Machine-learning estimates, not calculations

{"compound": "4H-SiC", "system": "Mo_C-N_C complex", "method": "surrogate HSE06", "pair binding energy at total charge +2 [eV]": -0.19}
{"compound": "Al2O3", "system": "interstitially diffusing Y carrying total charge +3, θ-phase", "method": "ML-r2SCAN", "activation energy for migration [eV]": 1.44}
{"compound": "zinc-blende GaAs", "system": "interstitial Li paired with a Na atom at an interstitial site", "method": "surrogate HSE06", "binding energy at E_F = mid-gap [eV]": -0.27}
{"compound": "monoclinic HfO2", "system": "defect pair of a silicon-for-hafnium substitution and an interstitial vanadium atom", "method": "ML-estimated HSE06", "remark": "shallow levels aren't counted", "(3-/2-) triple acceptor level above the valence band [eV]": 5.47}
{"compound": "CaF2", "space_group": "Fm-3m", "system": "vanadium migration by the interstitial mechanism, fluorite-type, charge +1", "method": "ML-estimated r²SCAN", "migration barrier [eV]": 1.72}
{"compound": "silicon", "system": "Pd-on-Si substitution with a single Li interstitial as its nearest neighbour", "method": "ML-HSE06", "pair binding energy (Pd_Si(0) + Li_i(+1) → Pd_Si–Li_i(+1)) [eV]": 0.32}
{"compound": "wurtzite AlN", "system": "interstitial Na atom directly beside the Se-on-N substitution", "method": "estimated HSE06", "energy lowering upon pairing, Se_N(0) + Na_i(+1) + e⁻ → Se_N–Na_i(0) [eV]": 1.23}
{"compound": "GeO2", "system": "+3 state of the interstitial B atom, rutile", "method": "ML-estimated r2SCAN", "kinetic barrier to long-range diffusion [eV]": 0.9}
{"compound": "zinc-blende GaP", "space_group": "F-43m", "system": "nearest-neighbor pair of strontium at a gallium site and sulfur replacing a phosphorus atom", "method": "ML-estimated HSE06", "binding energy at E_F = the conduction band's bottom [eV]": 0.79}
{"compound": "orthorhombic Si2N2O", "system": "complex of Cl in place of one N atom and a F_i interstitial", "method": "estimated HSE06", "binding energy (positive if they attract) (Fermi level at mid-gap) [eV]": 2.71}
{"compound": "zircon-type ZrSiO4", "system": "Re on Zr's site next to Ti on Zr's site", "method": "ML-predicted HSE06", "binding energy with pair and constituents neutral [eV]": 0.49}
{"compound": "ZrO2", "space_group": "P42/nmc", "system": "C_O bound to a nearest-neighbour O vacancy, q = +2, tetragonal", "method": "ML-r2SCAN", "migration energy [eV]": 1.41}
{"compound": "zircon-type HfSiO4", "system": "V_Hf-V_O pair", "method": "ML-estimated HSE06", "remark": "shallow levels aren't counted", "energy of the +2/0 transition above the valence band top [eV]": 1.25}
{"compound": "tetragonal SrTiO3", "system": "Ca atom occupying a Ti site paired with Cu in place of one Ti atom", "method": "surrogate HSE06", "remark": "shallow levels aren't counted", "-3/-4 thermodynamic level (from VBM) [eV]": 1.61}
{"compound": "diamond (C)", "system": "nearest-neighbour configuration of one Pd atom in place of a host C atom and the Sn-on-C substitution", "method": "surrogate HSE06", "remark": "shallow levels aren't counted", "transition level for -1/-2 relative to the VBM [eV]": 4.33}
{"compound": "alpha-quartz SiO2", "space_group": "P3221", "system": "complex of F on the O site and an extra, interstitial O atom", "method": "estimated HSE06", "pair binding energy for a Fermi level at mid-gap [eV]": 4.59}
{"compound": "germanium", "system": "one C atom in an interstitial position and the Na_i defect side by side", "method": "ML-predicted HSE06", "remark": "shallow levels aren't counted", "E(+1/0) − E_VBM [eV]": 0.41}
{"compound": "crystalline InGaZnO4, with Ga and Zn ordered in rows", "system": "first-neighbour pair formed by a single Ag atom replacing Ga and Se substituting for O", "method": "estimated HSE06", "remark": "shallow levels aren't counted", "charge transition level (+3/+2) below the conduction band minimum [eV]": 2.47}
{"compound": "SiGe, ordered as zinc blende (the real alloy is random)", "system": "nearest-neighbor pair of a V_Ge vacancy and calcium in place of one germanium atom", "method": "surrogate HSE06", "remark": "shallow levels aren't counted", "0/-1 ionization level above the VBM [eV]": 0.56}
{"compound": "litharge-type SnO", "system": "first-neighbour pair formed by an extra Na atom between lattice sites and one W atom in place of a host Sn atom", "method": "estimated HSE06", "binding energy (positive if they attract) (between neutral defects) [eV]": 0.14}
{"compound": "hexagonal BN", "system": "nearest-neighbour configuration of an extra H atom between lattice sites and substitutional Ta on the B site", "method": "ML-HSE06", "binding energy (positive if they attract) (between neutral defects) [eV]": 3.57}
{"compound": "cuprite (Cu2O)", "system": "N on O's site next to Sb on Cu's site", "method": "estimated HSE06", "binding energy (positive if they attract) (between neutral defects) [eV]": 1.74}
{"compound": "HfZrO4", "space_group": "Pc", "system": "nearest-neighbor pair of Y substituting for Zr and B on the Hf site, an ordered alloy", "method": "surrogate HSE06", "remark": "shallow levels aren't counted", "-2/-4 level relative to the VBM [eV]": 5.44}
{"compound": "ZnTe", "system": "Ge_Zn with a neighbouring V_Zn in charge state -2, zinc-blende", "method": "estimated HSE06", "rate-limiting migration barrier [eV]": 1.63}
{"compound": "InP", "space_group": "F-43m", "system": "interstitial Bi diffusion, zinc-blende, charge +1", "method": "estimated HSE06", "migration barrier [eV]": 1.02}
{"compound": "ceria (CeO2)", "space_group": "Fm-3m", "system": "1NN complex of N at an interstitial site with the P-on-Ce substitution", "method": "estimated HSE06", "remark": "shallow levels aren't counted", "+6/+4 charge-state transition energy above the VBM [eV]": 0.69}
{"compound": "wurtzite GaN", "system": "complex of substitutional Mo on the Ga sublattice and the Ga vacancy", "method": "surrogate HSE06", "remark": "shallow levels aren't counted", "location of ε(0/-1) above the valence band edge [eV]": 2.04}
{"compound": "2H-MoS2", "system": "Al on Mo's site next to N on S's site", "method": "ML-HSE06", "binding energy (positive if they attract) (Fermi level at the valence band's top) [eV]": 0.43}
{"compound": "bixbyite In2O3", "space_group": "Ia-3", "system": "interstitial Cu atom with an interstitial F atom as its nearest neighbour", "method": "surrogate HSE06", "remark": "shallow levels aren't counted", "E(+1/0) − E_VBM [eV]": 1.79}
{"compound": "β-Ga2O3", "system": "nearest-neighbour pair of an interstitial Be atom and Si at a site normally held by Ga", "method": "surrogate HSE06", "binding energy with pair and constituents neutral [eV]": 0.06}
{"compound": "anatase TiO2", "system": "Y on Ti's site next to interstitial Na", "method": "ML-estimated HSE06", "binding energy (positive if they attract) (Y_Ti(-1) + Na_i(+1) → Y_Ti–Na_i(0)) [eV]": 0.06}
{"compound": "MgO", "space_group": "Fm-3m", "system": "P migration by the interstitial mechanism, rock-salt, charge +5", "method": "ML-estimated r2SCAN", "migration barrier [eV]": 3.27}